ML-r²SCAN+rVV10 predicts that C₁₁H₉F₂NO₅ (space group P2₁/c) has a mean electron mass of 8.9 electron masses.

ML-r²SCAN+rVV10 predicts that amorphous calcium-carbon alloy (71 at.% Ca and 29 at.% C, 2.376 g/cc) (remark: a learned potential made the glass) has a Young's modulus of 34.3 GPa.

ML-r2SCAN gives the Hf₂OsW(211) surface (space group Fm3̄m) a work function of 3.86 eV.

ML-r²SCAN+rVV10 predicts that bilayer PtTe (remark: this method failed a lab check) has a work of separation of 0.712 J/m².

ML-r²SCAN with HSE06 band edges gives Re replacing Hf in HgHfO₃ (space group Pbam) (optimal growth conditions for forming the defect) (remark: further charges may be stable) a formation energy with Fermi level in mid gap of 0.63 eV.

ML-r2SCAN predicts that Na₂Zn₁₃CoCuSn₂Pt (space group P1) has a bulk modulus of 72 GPa.

ML-r2SCAN gives Tl₄Sn₃Pb₃O₂F₂₄ (space group P1) (T = 300 K) an isotopically pure lattice thermal conductivity of 0.44 W/(m K).

ML-r²SCAN+rVV10 gives a-Zn₂₃.₂In₈.₆Sn₈.₆Ga₂.₆O₅₇.₁ (remark: a learned potential made the glass) a density of 6.17 g/cm³.

ML-r²SCAN+rVV10 with HSE06 band edges predicts that the Li₃PO₄(110)–Cu(111) interface has an electron barrier of 4.76 eV.

ML-r2SCAN gives a crystalline NbTaN₂/Al₂O₃ stack, with 4.5 O/nm² at the interface (remark: a learned potential made the glass; this method failed a lab check) an effective work function of 5.09 eV.

ML-r2SCAN predicts that Ni₉B₄Pt (space group Pnma) (remark: without LO-TO splitting) has a top optical phonon of 596 cm⁻¹.

ML-HSE06 predicts that C7H9VO6S (space group P-1) has an estimated band gap of 2.91 eV.

ML-r2SCAN predicts that CoMnBi2Se6 (space group R3) has an estimated band gap of 0.00 eV.

ML-r²SCAN+rVV10 with HSE06 band edges gives a film of SmRh(111) on CdSnP₂(101) (remark: this method failed a lab check; 4f levels left out) an electron barrier of 0.32 eV.

ML-r²SCAN+rVV10 gives K₂LaPuSe₄ (space group P2/m) an energy of formation of -1.96 eV per atom.

ML-r2SCAN gives the Hf₃C(110) surface (space group P4₂/n) an adsorption energy of H by r2SCAN of -1.21 eV.